Estimates, from a fitted model

For each compound: ML-estimated static dielectric constant; ML-estimated bulk modulus [GPa]; ML-estimated H_V [GPa]; ML-estimated Young's modulus E [GPa]
Ba<sub>0.6</sub>Pb<sub>0.4</sub>HfO<sub>3</sub> 51 150 8.0 210
CdTe<sub>2</sub>O<sub>5</sub> 16.3 47 3.0 59
GeTi<sub>0.61</sub>Hf<sub>0.39</sub>O<sub>3</sub> 43.3 61 6.4 100
Tl3TbCl6 18.2 20 0.47 21
Na<sub>4</sub>Mg<sub>7</sub>P<sub>6</sub>O<sub>24</sub> 7.7 90 6.2 140
C<sub>5</sub>H<sub>8</sub>NSe<sub>2.4</sub>S<sub>1.6</sub> 5.7 11 1.4 14
Sc6Cu4S13 14.7 90 3.6 80
CaW0.98Mo0.02O4 10.5 80 3.9 90
Ba2Ho0.8La0.2NbCe0.018O6.04 42.1 140 7.2 190
Sr<sub>2</sub>CuSi<sub>2</sub>Se<sub>7</sub> 10.1 42 2.8 51
Sr<sub>3</sub>V<sub>4</sub>Zn<sub>2</sub>O<sub>15</sub> 10.8 77 5.6 100
Co<sub>2</sub>Cu<sub>3</sub>Se<sub>6</sub>O<sub>18</sub> 8.5 42 4.3 65
Cd<sub>2</sub>Si 22.8 63 3.1 80
CaNb4O11 40.7 170 8 140
Os<sub>0.2</sub>Ru<sub>0.8</sub>O<sub>2</sub> 16.0 280 17 270
Ca0.03Ba0.97S 12.1 47 1.9 66
SmH<sub>3</sub>Pb<sub>3</sub>O<sub>6</sub> 24.3 39 2.7 48
Sn3Ti2(MnO3)5 24.5 160 7.4 180
CeTiNbO<sub>6</sub> 38.4 130 7.7 160
Sr<sub>2</sub>InNbS<sub>6</sub> 24.5 62 3.0 72
Ba<sub>7</sub>O<sub>27</sub>Sr<sub>4</sub>Ta<sub>4</sub>Ti<sub>3</sub> 49.4 120 7.6 170
BaMnS<sub>3</sub>Zn 11.6 50 2.4 68
KTeAsO<sub>5</sub> 10.5 36 3.0 54
NaVMgO<sub>4</sub> 8.0 80 5.7 120